Neural-network predictions for known or invented materials

1. interface of Al₀.₁₂₅In₀.₈₇₅As with In₀.₆₈₇₅Ga₀.₃₁₂₅As₀.₅₆₂₅Sb₀.₄₃₇₅, strained to InAs (001): ML-HSE06 + spin-orbit coupling (remark: this method failed a lab check) electron barrier from the first layer into the second 0.1 eV